Machine-learning estimates for real and hypothetical materials

Formula & Space group & Functional & Result \\
\hline
Rh6V5Zn & Immm, #71 & ML-DFT-r2SCAN & mass density 10 g/cc \\
Ca2Rh3Y & Cmmm, #65 & ML-DFT-r2SCAN & visible light transmission (VLT) through a 10 nm film 42 % \\